Neural-network predictions for known or invented materials:

ordered CsBi$_2$I$_{3.5}$Cl$_{3.5}$ (space group Fmm2) / ML-r2SCAN+rVV10 / ε(0): 16.3
amorphous S87Ta13 oxynitride with 8% N / ML-HSE06 hybrid DFT (remark: a learned potential made the glass) / estimated bandgap with tail states: 4.21 eV